Estimates, from a fitted model

Note that the room-temperature ML-estimated formation enthalpy of ThCo₁₂Si₂Ge₂ is -0.36 eV atom⁻¹.